Machine-learning estimates for real and hypothetical materials.

Q: What does ML-r2SCAN+rVV10 give for amorphous Sn61Zn26Ti8In5 oxide (remark: a learned potential made the glass)?
A: The density is 6.3 g/cm3.

Task: estimate the ML-r2SCAN+rVV10 result for amorphous Ga11Se63Te26 (remark: a learned potential made the glass).
Answer: density 4.8 g/cm3